Estimates from a network trained on simulations for real and hypothetical materials (not first-principles results):

| Compound | Space group | Case | Functional | Remark | Result |
|---|---|---|---|---|---|
| Sr4MnSn5O16(0 0 1) surface | C2/m | from the bulk band edges | ML-HSE06 hybrid DFT | - | E_vac − E_VBM 5.73 eV |
| amorphous Ga0.5Si0.5O0.7N0.7 on Si | - | - | ML-r2SCAN with hybrid band edges | a learned potential made the glass; this method failed a lab check | ΔEc (Ga0.5Si0.5O0.7N0.7 relative to Si) 0.72 eV |
| NiAg(1 0 2) surface | P21/m | - | ML-DFT (PBEsol) | - | work function 4.62 eV |
| amorphous silicon-sulfur (9 at.% Si and 91 at.% S) | - | - | ML-r2SCAN+rVV10 | a learned potential made the glass | modulus of elasticity in tension 10.6 GPa |
| Ca2OsAl3 | P63/mmc | - | ML-DFT (PBEsol) | - | estimated band-gap energy 0.00 eV |
| neodymium monotelluride (100) contact on SiGe(110) | - | - | ML-r2SCAN+rVV10 with HSE06 band edges | this method failed a lab check; 4f levels left out | Schottky barrier to the conduction band 0.93 eV |
| Se11H9NO2 | P-1 | - | ML-r2SCAN+rVV10 | - | conduction-band effective mass 1.52 m_0 |
| Be3Zn | Pmmn | - | ML-r2SCAN meta-GGA | - | formation energy per atom 0.06 eV atom⁻¹ |
| Al0.0625Ga0.9375As0.1875P0.8125/aluminum phosphide interface, strained to AlAs0.5P0.5 (110) | - | - | ML-HSE06+SOC | this method failed a lab check | Ec(AlP) - Ec(Al0.0625Ga0.9375As0.1875P0.8125) -0.50 eV |
| NiMnSb(111) contact on barium carbonate (100) | - | - | ML-r2SCAN+rVV10 with HSE06 band edges | this method failed a lab check | Schottky barrier to the conduction band 2.18 eV |
| As8Se9 | P-1 | - | ML-r2SCAN+rVV10 | - | formation energy per atom -0.09 eV atom⁻¹ |
| Ga0.1875Al0.8125Sb/aluminum phosphide interface, strained to In0.25Al0.75As (001) | - | - | ML-HSE06+SOC | this method failed a lab check | Ec(AlP) - Ec(Al0.8125Ga0.1875Sb) -0.45 eV |